Machine-learning estimates, not calculations

1. ferroelectric orthorhombic HfO2, Na substitutional on Hf neighboring a vacant Hf site: ML-estimated DFT-HSE06 E_b for Na_Hf^{-} + Va_Hf^{0} -> (Na_Hf–Va_Hf)^{-} (isolated defects minus complex) 1.52 eV